Output of a DFT surrogate for real and hypothetical materials (not first-principles results):

Hf on InP(001); ML-r²SCAN; interfacial energy -1.30 J/m2
BaSrMgNbO6 (F-43m, no. 216); ML-r²SCAN; plasma frequency 1.80 eV
crystalline IrTiN2 on amorphous HfSiO4; ML-r²SCAN (remark: a learned potential made the glass); unrelaxed work of separation 1.26 J/m2
Cu(111)/single-layer MoSe2 junction; ML-r2SCAN+rVV10 with HSE06 band edges (remark: this method failed a lab check); Schottky barrier Φn 0.60 eV
intermetallic La4Mg5Sn6 (1 1 0) surface (Cmc21, no. 36); ML-r²SCAN; γ_surf 0.84 J/m2
intermetallic Ca3Mg7Tl4 (Immm, no. 71); ML-r²SCAN; electrical resistivity at 300 K 36.8 micro-ohm cm
amorphous Ba0.7Sr0.3O1 on 4H-SiC; ML-r2SCAN with hybrid band edges (remark: a learned potential made the glass; this method failed a lab check); electron barrier height -0.65 eV
B2O3(01−11)/TiN(001) interface; ML-r2SCAN+rVV10 with HSE06 band edges; Schottky barrier Φn 1.88 eV
intermetallic SrCa3Ni6 (1 0 3) surface (Immm, no. 71); ML-r2SCAN+rVV10; WF 2.95 eV
intermetallic Y3Al3V13Zn9 (Pmmm, no. 47); ML-r²SCAN; estimated band gap Eg 0.00 eV
bilayer CaPS3; ML-r2SCAN+rVV10 (remark: this method failed a lab check); interfacial work of separation 0.203 J/m2
MgS1−xSex (x = 0.625)/GaAs1−xSbx (x = 0.4375) heterostructure, pseudomorphic on InP(110); ML-HSE06 + spin-orbit coupling (remark: this method failed a lab check); valence band offset of MgS0.375Se0.625 with respect to GaAs0.5625Sb0.4375 -2.34 eV